ML estimates for materials that may not exist

compound; space group; method; result
Fe₈Y₂₃SbO₄₈; #1; ML-r2SCAN+U and PBEsol+U; optical dielectric constant 4.70
Cs2Cu2HfTe4; C222; ML-r2SCAN; optical dielectric constant calculated with r2SCAN 6.03